ML-DFT-r2SCAN gives Ge3N12Sc4Si3 (space group #15) a static permittivity of 18.8. ML-r2SCAN+rVV10 predicts that Ge2OS (space group #11) (at 300 K) has an isotopically pure lattice thermal conductivity of 5.8 W/(m K). ML-DFT-r2SCAN predicts that the (001) surface of CaB2O4 (space group Pbcn) has a surface energy of 0.46 J/m². ML-DD-RSH-CAM gives Li(Ca) in dicalcium silicide (Ca2Si) (space group #62) (remark: further charges may be stable) a transition level above valence band (0/-1) of 0.00 eV. ML-DFT-r2SCAN predicts that AlCaSiY (space group #12) has a mean linear thermal expansion at 300 K of 12.0 ppm/K. ML-r2SCAN+rVV10 gives glassy Ge54Mo22S24 (remark: a learned potential made the glass) a density of 5.42 g/cm³. ML-r2SCAN+rVV10 gives Cl16Mg3Zn5 (001) (space group #10) an ionization potential of 8.12 eV. ML-DFT-HSE06 predicts that double perovskite barium gadolinium tantalate (310) (space group #87) (from the bulk band edges) has an ionization potential of 6.58 eV. ML-DFT-r2SCAN predicts that AlNiPdPt (space group #2) has a shear modulus of 69 GPa. ML-r2SCAN+rVV10 gives HfPt2 (space group Cmcm) an energy of formation of -1.13 eV per atom. ML-r2SCAN+rVV10 predicts that glassy 60P2O5-33.3MgO-6.7Lu2O3 (mol%) (remark: a learned potential made the glass) has a Young's modulus of 57 GPa. ML-r2SCAN+rVV10 predicts that LiCl(110) with a Ni(111) overlayer (remark: this method failed a lab check) has a work of separation of 0.68 J/m². ML-DFT-r2SCAN gives CoKN3Np (space group #2) a hole mass of 4.5 m_e. ML-DFT-r2SCAN predicts that melt-quenched amorphous Zr48Au18Ti22Si12 (remark: a learned potential made the glass; the modulus is about 15% above a fully relaxed glass's) has a Young's modulus of 93 GPa. ML-r2SCAN+rVV10 gives a (011) slab of vanadium triiodide (VI3) (space group #59) a surface energy of 0.16 J/m². ML-r2SCAN+rVV10 gives CaBiSe2I (space group C2/m) a mean electron mass of 0.37 electron masses. ML-DFT-r2SCAN gives Li4PtGaO6 (space group C2) a plasma frequency of 1.16 eV. ML-DFT-r2SCAN gives neutral V(P) in HgP (space group #166) (P-rich) a defect formation energy of 1.58 eV. ML-BEEF-vdW, on RPBE's structures gives the (010) surface of Ga4GeAs2Te (space group Imm2) an adsorption energy of H by BEEF-vdW of 0.27 eV. ML-DFT-r2SCAN predicts that TiSb2Pt (space group Fm-3m) has an estimated band gap of 0.00 eV. ML-r2SCAN+rVV10 predicts that Al(111) on Ta2Si(112) (CuAl2 structure) (remark: this method failed a lab check) has a work of separation of 3.17 J/m². ML-DFT-PBEsol predicts that BCoNi (150) (space group #65) has a work function of 5.12 eV. ML-DFT-r2SCAN predicts that BaCl2F7 (space group #1) (remark: without LO-TO splitting) has a top optical phonon of 653 cm⁻¹. ML-r2SCAN+rVV10 gives glassy Si14B6C71N9 (1.960 g/cc) (remark: a learned potential made the glass) a formation energy of 0.37 eV/atom. ML-DFT-r2SCAN gives Al2Ga3MgN7Si (space group #9) an estimated band gap of 3.57 eV. ML-r2SCAN+U predicts that Be2FeNaO4 (space group #31) has a bulk modulus of 143 GPa. ML-DFT-r2SCAN gives BaPd4Sn (010) (space group #65) a surface energy of 0.91 J/m². ML-r2SCAN with HSE06 band edges predicts that a PtZn/GaAs(100) stack (remark: this method failed a lab check) has an electron barrier of 0.63 eV. ML-r2SCAN on a learned potential's paths gives Si interstitial migration in erbium monosilicide (ErSi) (space group #63) (path: the easiest) a migration barrier of 0.78 eV. ML-RPBE predicts that C5Hf6 (10-1) (space group #12) has an adsorption energy of O by RPBE of -2.33 eV. ML-DFT-r2SCAN gives VNi5Pt2 (space group Pbam) a plasma frequency of 3.40 eV. ML-r2SCAN with HSE06 band edges gives N on S's site in CuBS2 (space group I-42d) (in the growth that favours it most) (remark: further charges may be stable) a formation energy with Fermi level in mid gap of 1.92 eV.